Estimated by a model fitted to DFT

Within ML-r²SCAN+rVV10, Fm-3m TbAs(100) on Fd-3m C(100) (remark: this method failed a lab check: work of separation) is found to have a W_sep of 2.7 J/m2.
Within ML-r²SCAN+rVV10, InSbS₃ (001) (Pnma) covered by SnO₂ (101) (P4₂/mnm) is found to have a W_sep of 0.7 J/m2.
Nb₂C (201) (Pnma) covered by TbTe (100) (Fm3̄m) was studied in ML-r²SCAN+rVV10, where its W_sep equals 1.9 J/m2.
Bi₂SiO₅ (110) (Cmc2₁) covered by Ir₂Si (001) (Pnma) was studied in ML-r²SCAN+rVV10 (remark: this method failed a lab check: work of separation), where its W_sep equals 1.4 J/m2.
LaMg₂ (111) (Fd3̄m) covered by Be (101̄1) (P6₃/mmc) was studied in ML-r²SCAN+rVV10, where its W_sep equals 2.3 J/m2.
Within ML-r²SCAN+rVV10, AgInSe₂ (101) (I4̄2d) covered by Ge₂As₂Te₅ (0001) (P3̄m1) is found to have a W_sep of 0.3 J/m2.
Within ML-r²SCAN+rVV10, PbTiO₃ (100) (P4mm) covered by V₃Si (110) (Pm3̄n) (remark: this method failed a lab check: work of separation) is found to have a W_sep of 3.3 J/m2.
Within ML-r²SCAN+rVV10, C2/m TaTe2(20-1) on P42/mnm MoO2(100) is found to have a W_sep of 0.4 J/m2.
Ti₂AlN (101̄0) (P6₃/mmc) covered by Co₂MnGe (100) (Fm3̄m) was studied in ML-r²SCAN+rVV10, where its W_sep equals 3.4 J/m2.
Within ML-r²SCAN+rVV10, ZnAs (001) (Pbca) covered by ScVO₄ (101) (I4₁/amd) is found to have a W_sep of 0.6 J/m2.
Within ML-r²SCAN+rVV10, Pnma Co2Si(001) on P-3m1 MgI2(0001) (remark: this method failed a lab check: work of separation) is found to have a W_sep of 0.4 J/m2.
Within ML-r²SCAN+rVV10, Ir (110) (Fm3̄m) covered by HfMo₂ (111) (Fd3̄m) is found to have a W_sep of 6 J/m2.
Within ML-r²SCAN+rVV10, CaP (101̄0) (P6̄2m) covered by Ag (100) (Fm3̄m) (remark: this method failed a lab check: work of separation) is found to have a W_sep of 1.6 J/m2.
Within ML-r²SCAN+rVV10, I-43d Cu15Si4(110) on P63/mmc Nb2AlC(10-10) is found to have a W_sep of 2.8 J/m2.
Within ML-r²SCAN+rVV10, Au (111) (Fm3̄m) covered by Fe (110) (Im3̄m) is found to have a W_sep of 3.3 J/m2.
Within ML-r²SCAN+rVV10, I41/amd Mo2N(101) on I4/mmm Pt2Si(100) is found to have a W_sep of 4.3 J/m2.